Surrogate-model predictions

| formula | space group | case | theory | result |
|---|---|---|---|---|
| HfO2 | Pca21, no. 29 | B_Hf-P_Hf associate | estimated HSE06 hybrid DFT | binding energy (positive if they attract) (between neutral defects) 4.35 eV |
| GaSb | - | As_Ga-Sr_Ga associate | ML-estimated HSE06 hybrid DFT | binding energy (positive if they attract) (between neutral defects) 0.79 eV |
| AlN | - | In_Al-V_Al associate | ML-predicted HSE06 hybrid DFT | binding energy (positive if they attract) (In_Al(0) + v_Al(0) → In_Al–v_Al(0)) 0.09 eV |
| tetragonal SrTiO3 | - | Cl_O-S_O associate | ML-estimated HSE06 hybrid DFT | binding energy (positive if they attract) (Fermi level at the conduction band's bottom) -0.06 eV |
| rutile SnO2 | P42/mnm | O on Sn's site next to interstitial Li | ML-HSE06 hybrid DFT | binding energy (positive if they attract) (O_Sn(+2) + Li_i(+1) → O_Sn–Li_i(+3)) 0.15 eV |
| zinc-blende GaAs | F-43m | P on As's site next to a vacancy of Ga | ML-estimated HSE06 hybrid DFT | binding energy (positive if they attract) (P_As(0) + v_Ga(-1) → P_As–v_Ga(-1)) 0.35 eV |
| GaN | - | I_N-Na_Ga associate | estimated HSE06 hybrid DFT | binding energy (positive if they attract) (I_N(+2) + Na_Ga(0) → I_N–Na_Ga(+2)) 1.81 eV |
| zinc-blende InP | F-43m | Al on In's site next to As on In's site | ML-HSE06 hybrid DFT | binding energy (positive if they attract) (between neutral defects) 0.07 eV |
| hexagonal La2O3 | - | I_O-V_O associate | estimated HSE06 hybrid DFT | binding energy (positive if they attract) (I_O(-1) + v_O(0) → I_O–v_O(-1)) 0.87 eV |
| C-type Sc2O3 | - | Be_Sc-W_Sc associate | surrogate HSE06 hybrid DFT | binding energy (positive if they attract) (Be_Sc(-1) + W_Sc(+1) → Be_Sc–W_Sc(0)) 0.59 eV |
| cubic CaF2 | - | O_F-Co_i associate | surrogate HSE06 hybrid DFT | binding energy (positive if they attract) (O_F(+1) + Co_i(+2) → O_F–Co_i(+3)) -0.24 eV |
| monoclinic ZrO2 | - | Cu_Zr-N_i associate | surrogate HSE06 hybrid DFT | binding energy (positive if they attract) (Fermi level at mid-gap) 1.87 eV |
| InGaZnO4 | P2/m | Cd on In's site next to Nb on Zn's site, an ordered alloy | ML-HSE06 hybrid DFT | binding energy (positive if they attract) (between neutral defects) 2.81 eV |
| Ge | - | Al_Ge-Cr_i associate | ML-HSE06 hybrid DFT | binding energy (positive if they attract) (Al_Ge(-1) + Cr_i(+1) → Al_Ge–Cr_i(0)) 0.58 eV |
| zinc blende ZnS | F-43m, no. 216 | As_S-Mg_Zn associate | surrogate HSE06 hybrid DFT | binding energy (positive if they attract) (As_S(0) + Mg_Zn(0) → As_S–Mg_Zn(0)) 0.11 eV |
| monoclinic Ga2O3 | - | K_Ga-Mn_i associate | ML-HSE06 hybrid DFT | binding energy (positive if they attract) (K_Ga(-2) + Mn_i(+1) → K_Ga–Mn_i(-1)) 1.27 eV |
| 2H-MoS2 | - | F_S-Re_Mo associate | ML-predicted HSE06 hybrid DFT | binding energy (positive if they attract) (F_S(0) + Re_Mo(0) → F_S–Re_Mo(0)) 0.39 eV |
| cubic BAs | F-43m, no. 216 | Sn_B-H_i associate | ML-HSE06 hybrid DFT | binding energy (positive if they attract) (Sn_B(+1) + H_i(0) → Sn_B–H_i(+1)) 0.16 eV |
| bixbyite In2O3 | - | complex formed by a Li substitutional on In and vanadium at an interstitial site | ML-HSE06 hybrid DFT | binding energy (positive if they attract) (Li_In(-1) + vanadium_i(+3) → Li_In–vanadium_i(+2)) 3.07 eV |
| ordered Hf0.5Zr0.5O2 | Pc, no. 7 | Ag_Hf-V_Hf associate, an ordered alloy | surrogate HSE06 hybrid DFT | binding energy (positive if they attract) (Ag_Hf(-3) + v_Hf(-4) → Ag_Hf–v_Hf(-7)) -1.2 eV |
| ZnO | - | In_Zn-Cl_i associate | estimated HSE06 hybrid DFT | binding energy (positive if they attract) (between neutral defects) -0.57 eV |
| θ-Al2O3 | C2/m | Br on O's site next to Mg on Al's site | ML-estimated HSE06 hybrid DFT | binding energy (positive if they attract) (Br_O(+2) + Mg_Al(0) → Br_O–Mg_Al(+2)) 1.46 eV |
| CuAu-I ordered In0.5Ga0.5As | - | Sc_In-H_i associate, an ordered alloy | ML-predicted HSE06 hybrid DFT | binding energy (positive if they attract) (Fermi level at the valence band's top) 0.15 eV |
| CdTe | - | Sb_Cd-Si_Cd associate | estimated HSE06 hybrid DFT | binding energy (positive if they attract) (Fermi level at the conduction band's bottom) 0.25 eV |